Surrogate-model predictions

surrogate HSE predicts that the complex formed by C-site Na and Si-site vanadium in 4H-SiC has a complex binding energy for EF at midgap (> 0 is attractive) of 1.99 eV.
estimated HSE06 predicts that a fluorine interstitial paired with interstitial lithium in monoclinic HfO2 has a binding energy of the complex formed via F_i(-1) + Li_i(-1) → F_i–Li_i(-2) of 0.16 eV.
ML-HSE06 predicts that a nearest-neighbor pair of S substituting for O and As on the O site in hexagonal GeO2 (remark: shallow levels aren't counted) has a E(+4/+3) − E_VBM of 0.2 eV.
surrogate HSE06 predicts that sodium at an indium site paired with substitutional zirconium on the indium sublattice in c-In2O3 has a binding energy (attraction positive) for Na_In(+1) + Zr_In(+1) → Na_In–Zr_In(+2) of 0 eV.
ML-predicted HSE06 predicts that Fe replacing an Al atom next to an extra, interstitial F atom in sapphire (Al2O3) has a stabilization energy of the pair in Fe_Al(-1) + F_i(-1) → Fe_Al–F_i(-2) of -0.02 eV.
estimated HSE06 predicts that interstitial Li next to interstitial Mn in bulk 2H-WSe2 (remark: shallow levels aren't counted) has a thermodynamic charge transition level (+1/0) from the valence band of 1.32 eV.
surrogate HSE06 predicts that a complex of one N atom in an interstitial position and Li substituting for Ga at nearest-neighbour separation in wurtzite GaN has a E_B (neutral) of 4.07 eV.
ML-HSE06 gives a nearest-neighbor pair of an extra, interstitial F atom and O substituting for C in cubic diamond (C) an energy released by the reaction O_C(0) + F_i(-1) → O_C–F_i(-1) of 2.18 eV.
ML-predicted HSE06 predicts that the Al-on-Si substitution with As on the Hf sublattice as its nearest neighbour in zircon-type HfSiO4 (remark: shallow levels aren't counted) has a transition level above valence band (0/-2) of 4.06 eV.
ML-predicted r2SCAN predicts that interstitial Ge diffusion in GaAs (F-43m) (zinc-blende, charge +4) has a migration barrier of 1.63 eV.
surrogate HSE06 gives the 1NN complex of Cd substituting for Zn with Ag on the Zn sublattice in zinc-blende ZnS a binding energy with pair and constituents neutral of 0.15 eV.
estimated HSE06 gives Ge substituting Zn and migrating via a Zn vacancy in charge state -2 in ZnO (P63mc) (wurtzite) a migration barrier of 1.41 eV.
ML-predicted HSE06 predicts that the nearest-neighbour configuration of a vacancy on the Sc sublattice and a vacancy on the Sc sublattice in cubic Sc2O3 (Ia-3) (remark: shallow levels aren't counted) has a transition level for -3/-4 relative to the VBM of 2.71 eV.
ML-HSE06 gives one Ag atom in place of a host Ge atom directly beside substitutional Se on the Ge site in diamond-cubic Ge (Fd-3m) a binding energy (Fermi level at the conduction band's bottom) of 1.85 eV.
ML-HSE06 predicts that Se substituting for O directly beside I on the O sublattice in α-quartz SiO2 has a fixed-charge binding energy (q = 0) of 0.46 eV.
estimated HSE06 predicts that the Ag_Zn-I_O pair in crystalline InGaZnO4, with Ga and Zn ordered in rows (remark: shallow levels aren't counted) has a transition level above valence band (+2/+1) of 0.62 eV.